Estimated by a model fitted to DFT

monoclinic HfO2 (P21/c), N_i-N_i pair | ML-predicted HSE06 (remark: shallow levels aren't counted) | energy of the +4/+2 transition above the valence band top: 1.18 eV
4H-SiC, B on the Si sublattice immediately neighbouring substitutional Mg on the Si site | surrogate HSE06 (remark: shallow levels aren't counted) | 0/-1 ionization level above the VBM: 0.7 eV